Task: estimate the ML-PBEsol+U result for Tl3FeF8 (P1).
Answer: electronic part of the relative permittivity (εel) 3.64

Q: What does ML-r²SCAN+U and HSE06 give for MnInAlF6 (P312, no. 149)?
A: The electronic part of the relative permittivity (εel) is 2.33.

Task: estimate the ML-r2SCAN meta-GGA result for Rb3V2TeS7 (Pnn2, no. 34).
Answer: r2SCAN high-frequency relative permittivity 4.87

Q: What does ML-HSE06 hybrid DFT give for Zn2SiO4 (P4122, no. 91)?
A: The electronic part of the relative permittivity (εel) is 3.47.

Q: What does ML-HSE06 hybrid DFT give for Ag2MgGeTe4 (I-4, no. 82)?
A: The electronic part of the relative permittivity (εel) is 8.6.

Task: estimate the ML-r2SCAN meta-GGA result for Cs5RbTl3BiF12 (I4, no. 79).
Answer: electronic part of the relative permittivity (εel) 2.69

Q: What does ML-HSE06 hybrid DFT give for Cs4PdP2Se8 (P21/c, no. 14)?
A: The electronic part of the relative permittivity (εel) is 4.41.

Task: estimate the ML-HSE06 hybrid DFT result for CaLa2Mg2MnBiO10 (P-1, no. 2).
Answer: electronic part of the relative permittivity (εel) 4.77